Rough figures, taken from calculations and perturbed at random.

Density functional theory with approximate DFT-HSE06 puts the metastable transition level below conduction band (-1/-2) for a hydrogen interstitial defect paired with a fluorine interstitial defect in alpha-quartz silicon dioxide at 2.80 eV.
Entry for Ti on Hf's site next to a vacancy of Si in HfSiO4 (I41/amd) (remark: Ti_Hf–v_Si(0) can rearrange into a lower defect; the host may rearrange around Ti_Hf–v_Si(0); Ti_Hf–v_Si can rearrange into a lower defect): approximate PBE0 metastable transition level above valence band (0/-1) = about 2.5 eV.
Next is an oxygen interstitial defect paired with the germanium vacancy in zinc-blende SiGe (ordered alloy structure) (remark: v_Ge–O_i(-2) can rearrange into a lower defect; the host may rearrange around v_Ge–O_i(-2); v_Ge–O_i can rearrange into a lower defect; v_Ge(-2) can rearrange into a lower defect), where approximate DFT-r2SCAN puts the binding energy (positive if they attract) (v_Ge(-2) + O_i(0) → v_Ge–O_i(-2)) at about 2.5 eV.
For F on O's site next to Ti on Hf's site in HfO2 (Pca21), approximate DFT-r2SCAN gives the binding energy (positive if they attract) (F_O(+1) + Ti_Hf(+1) → F_O–Ti_Hf(+2)) as 0.36 eV.
The approximate DFT-HSE06 result for the metastable transition level below conduction band (0/-1) of Mg on B's site next to interstitial H in h-BN (P63/mmc) is -0.07 eV.
Our approximate r2SCAN+rVV10 with HSE06 band edges estimate of the hole barrier for P6/mmm CoSn(10-10) on I-42d AgGaSe2(110) (remark: this method failed a lab check: a barrier's change between two metals on one substrate) is 0.99 eV.
Note on the titanium vacancy paired with a niobium substitutional on titanium in rutile (titania) (remark: sensitive to the host's soft mode): metastable transition level below conduction band (-2/-3) with approximate DFT-HSE06 is about 3.30 eV.
At the approximate r2SCAN+rVV10 with HSE06 band edges level, the valence offset (film less substrate) for the molybdenum diselenide (0001) [P6$_{3}$/mmc]/hafnium disulfide (0001) [P$\bar{3}$m1] interface is about 1.6 eV.
For the indium vacancy paired with a fluorine substitutional on oxygen in bixbyite indium(III) oxide (Ia$\bar{3}$, no. 206), the approximate DFT-r2SCAN lowest energy found relative to the nearest pair (charge -2, 4.03 Å apart) is about 0.8 eV.
For a system consisting of W alloyed with Cl (T = 600 K), the approximate DFT-r2SCAN segregation energy at the deepest site is about -3.48 eV.
Estimated free energy of segregation to grain boundaries for F in hcp Co at 550 K (approximate DFT-r2SCAN): about -0.80 eV.
This section concerns a zirconium nitride bromide/In2Se3-oct van der Waals heterostructure, whose electron barrier from the lower sheet into the upper in approximate r2SCAN+rVV10 with HSE06 band edges is 1.08 eV.
For interstitial ruthenium diffusion in hexagonal boron nitride (+2 charge state), approximate DFT-HSE06 gives the migration barrier (within the (0 0 1) plane) as 3.22 eV.
The energy relative to the main interface site (in place of Ga, in the second atomic layer of In0.25Ga0.75As) for Mn substituting for Ga or In at the In$_{0.25}$Ga$_{0.75}$As/GaAs(001) interface (1.56·10¹⁴ at./cm²), according to approximate DFT-r2SCAN, is about -0.04 eV.
